Formula, Functional, Remark, Gate electrode EWF [eV]
TiPb in contact with a-SiO₂, ML-r2SCAN meta-GGA, a learned potential made the glass; this method failed a lab check, 4.14
WTi in contact with a-Al₂O₃, ML-r2SCAN meta-GGA, a learned potential made the glass; this method failed a lab check, 3.75
"NiPt in contact with a-HfO₂, with 7 interfacial O atoms per nm²", ML-r2SCAN meta-GGA, a learned potential made the glass; this method failed a lab check, 5.93
"crystalline Hf₃NbN₄ in contact with a-Al₂O₃, with 4.5 interfacial O atoms per nm²", ML-r2SCAN meta-GGA, a learned potential made the glass; this method failed a lab check, 4.46
Ga3Cu on amorphous HfO2, ML-r2SCAN meta-GGA, a learned potential made the glass; this method failed a lab check, 3.88
RuRh on amorphous Al2O3, ML-r2SCAN meta-GGA, a learned potential made the glass; this method failed a lab check, 4.66
"largely disordered RuZr in contact with a-Al₂O₃, with 7 interfacial O atoms per nm²", ML-r2SCAN meta-GGA, a learned potential made the glass; this method failed a lab check, 3.96
Hf3Ta on amorphous Al2O3, ML-r2SCAN meta-GGA, a learned potential made the glass; this method failed a lab check, 3.66